These calculated values have been blurred a little, so none is exact

compound & symmetry & case & method & result \\
\hline
monoclinic ZrO2 & - & Al_Zr-C_O complex & approximate HSE06 & transition level below conduction band (+3/+2) 2.64 eV \\
HfO2 & Pca21 & F at an O site beside C on the O site & approximate HSE06 & +4/+2 level below the conduction band minimum 3.52 eV \\